Output of a DFT surrogate for known or invented materials (not calculations).

ML-r²SCAN predicts that ZnCuSnF4 [P-6m2] has a r2SCAN gap without the coupling of 0.61 eV. ML-r²SCAN predicts that Ga4SnSe7 [Pc] has a r2SCAN gap without the coupling of 2.19 eV. ML-r²SCAN gives K2Na3Ag3S4 [R3m] a r2SCAN gap without the coupling of 1.63 eV. ML-r²SCAN predicts that Ge15H10ClNO2 [P2_1/c] has a r2SCAN gap without the coupling of 1.31 eV. ML-r²SCAN gives BaAgVO4 [P2_1/m] a r2SCAN gap without the coupling of 3.15 eV. ML-r²SCAN gives K5AgO2Se [P4/mmm] a r2SCAN gap without the coupling of 1.76 eV. ML-r²SCAN predicts that BaSr3F8 [Pm-3m] has a r2SCAN gap without the coupling of 7.35 eV. ML-r²SCAN predicts that Sr3Ca4Cu12Se2S11 [Pm] has a r2SCAN gap without the coupling of 1.12 eV. ML-r²SCAN predicts that Li2Sc2TiSe6 [C2/m] has a r2SCAN gap without the coupling of 0.77 eV. ML-r²SCAN predicts that K4H3Cl [R-3m] has a r2SCAN gap without the coupling of 4.05 eV. ML-r²SCAN gives Fr2Rb4Sn3Au3 [Cmcm] a r2SCAN gap without the coupling of 0.51 eV. ML-r²SCAN gives InAsSe2 [R3m] a r2SCAN gap without the coupling of 0.23 eV.